| Crystal | Functional | Interface dipole potential [eV] |
|---|---|---|
| I4/mmm BaO2(001) covered by Pm-3m ScF3(110) | ML-r2SCAN+rVV10 | 1.36 |
| P63/mmc MoTe2(0001) covered by Cmcm HfGe2(010) | ML-r2SCAN+rVV10 | -0.46 |
| I4/mmm Ba2SnO4(001) covered by Fm-3m TaC(100) | ML-r2SCAN+rVV10 | 2.67 |
| Fm-3m ZrN(100) on R-3m Bi2Se3(0001) | ML-r2SCAN+rVV10 | -2.53 |